SbAsO4 (P2_1/m) was studied in ML-r²SCAN, where its mean electron effective mass equals 1.06 m_e.
Pa8Sr3BaN16 (Cmc2_1) was studied in ML-r²SCAN, where its predicted band gap equals 1.71 eV.
W_{Nb} in gallium niobate (C2/m) (in the growth limit that most favours this defect) was studied in ML-r2SCAN with HSE06 band edges (remark: further charges may be stable), where its formation energy with Fermi level in mid gap equals -1.05 eV.
the fcc palladium (100)/tetragonal lanthanum oxytelluride (103) interface was studied in ML-r2SCAN+rVV10 with HSE06 band edges (remark: this method failed a lab check), where its electron barrier equals 1.78 eV.
the a-SiO2/a-HfO2 heterostructure with a ternary oxide interlayer of 75 cation% V and 25 cation% Sn was studied in ML-r²SCAN (remark: a learned potential made the glass; this method failed a lab check; the HfO2 is largely crystalline), where its threshold shift equals -0.178 V.
Within an ML model of a dielectric-dependent hybrid+SOC, the lead zirconate–lanthanum indate heterointerface on BaZrO3(001) (remark: this method failed a lab check) is found to have a hole barrier from the first layer into the second of 0.65 eV.
Within ML-r2SCAN with HSE06 band edges, a Nb3Ir/InGaP2 (110) Schottky contact (remark: this method failed a lab check) is found to have an electron barrier of 0.77 eV.
Within ML-r²SCAN, NpLi4O5 (I4/m) is found to have a shear modulus of 57 GPa.
Within ML-r²SCAN, Mg8Al15CrO32 (P212121) is found to have a predicted band gap of 3.66 eV.
ScTi15Mn6Al9Sn6 (P6/mmm) was studied in ML-r²SCAN, where its formation energy equals -0.37 eV/atom.
Within ML-r²SCAN, Sc4TiTe3 (P63/mmc) is found to have a phonon-limited resistivity at 300 K of 98 μΩ cm.
Within ML-r2SCAN with hybrid band edges, the amorphous Be0.9Lu0.1O0.64N0.27/4H-SiC interface (remark: a learned potential made the glass; this method failed a lab check) is found to have an electron barrier of 1.29 eV.
the amorphous hafnium oxide/SbZr interface was studied in ML-r²SCAN (remark: a learned potential made the glass; this method failed a lab check), where its effective work function equals 3.70 eV.
F on O's site in Ba3SiO (Pnma) was studied in ML-HSE06 (remark: further charges may be stable), where its transition level above valence band (+1/0) equals 0.56 eV.
the barium stannate–La0.5Bi0.5Al0.25Sc0.75O3 heterointerface on KSbO3(001) was studied in an ML model of a dielectric-dependent hybrid+SOC (remark: this method failed a lab check), where its hole barrier from the first layer into the second equals -1.54 eV.
VCuCs2O4 (I-42m) was studied in ML-r2SCAN+U, where its predicted band gap equals 2.39 eV.
Within ML-r²SCAN, V_{O}⁰ in Sc2MgO4 (Cmc2_1) (at the O-rich extreme) is found to have a formation energy of 6.77 eV.
Within ML-r²SCAN, a neutral Na vacancy in Na2Ga2SeS3 (C2) (Na-rich) is found to have a formation energy of 3.39 eV.
the SrxCa1−xSnO3 (x = 0.5)–NaTaxSb1−xO3 (x = 0.5) heterointerface on SrTiO3(001) was studied in an ML model of a dielectric-dependent hybrid+SOC (remark: this method failed a lab check), where its hole barrier from the first layer into the second equals 0.00 eV.
lithium phosphate (110) with a beryllium (0001) overlayer was studied in ML-r2SCAN+rVV10 with HSE06 band edges, where its electron barrier equals 5.24 eV.
C11H21PO7 (P2_1) was studied in ML-r2SCAN+rVV10, where its mean electron effective mass equals 8.0 m_e.
Within ML-r2SCAN+rVV10, Na2TiSe3 (Cc) is found to have a predicted band gap of 1.17 eV.
amorphous Ta44Ga30In26 oxide was studied in ML-r²SCAN (remark: a learned potential made the glass), where its static dielectric constant equals 15.2.
IrAu2 (Pnma) was studied in ML-r²SCAN (remark: without LO-TO splitting), where its highest zone-center phonon frequency equals 192 cm-1.
amorphous Hf53Te37Co10 oxide was studied in ML-r2SCAN+rVV10 (remark: a learned potential made the glass), where its Young's modulus equals 85 GPa.
Within ML-r²SCAN, a dilute Mn impurity in platinum is found to have a heat of solution from its element of -2.15 eV.
Within ML-r²SCAN, Au2CuMg (Amm2) is found to have a plasma frequency of 7.69 eV.
Ag3PdLa2 (P4/mnc) was studied in ML-r²SCAN, where its predicted band gap equals 0.00 eV.
IrPdZr3 (Cmcm) was studied in ML-r²SCAN, where its formation energy equals -0.68 eV/atom.
NbK3Se4 (Pnma) (temperature: 300 K) was studied in ML-r2SCAN+rVV10, where its isotopically pure lattice thermal conductivity equals 0.36 W/(m K).
cubic Ca3SnO (100) covered by orthorhombic molybdenum trioxide (100) was studied in ML-r2SCAN+rVV10 (remark: this method failed a lab check), where its work of separation equals 1.95 J/m².
bilayer Bi2S2O was studied in ML-r2SCAN+rVV10 (remark: this method failed a lab check), where its work of separation equals 0.351 J/m².